Wherever a method is named below, the value is a machine-learned estimate of what it would give, not a calculation or measurement. Some random noise has been added.

For a single Ta interstitial as a nearest neighbour of Ba substituting for B in BN (P63/mmc), we find the ML-predicted HSE06 neutral-pair binding energy (positive when the pair is more stable than its separate neutral parts) to be 6.0 eV.
With ML-predicted HSE06, the association energy (energy released on pairing, with all species neutral) for a pair of adjacent defects in Ga2O3 (C2/m) comprising a vacancy on the Ga sublattice and the vanadium-on-Ga substitution is about 4.90 eV.
For the neutral-pair binding energy (positive when the pair is more stable than its separate neutral parts) for the 1NN complex of a single B interstitial with one Sn atom in place of a host Hf atom in HfSiO4, the ML-predicted HSE06 value is 2.2 eV.
The value we adopt for the ML-predicted HSE06 pair stabilization energy (energy saved by combining two neutral defects into a neutral complex) of a single O interstitial paired with an extra Nb atom between lattice sites at nearest-neighbour distance in bixbyite Sc2O3 is about 5.59 eV.
The binding energy (cost of moving the two defects far apart, all species neutral) that ML-predicted HSE06 assigns to a pair of adjacent defects in bulk hexagonal BN comprising a single N vacancy and one Na atom in place of a host B atom is about 6.48 eV.
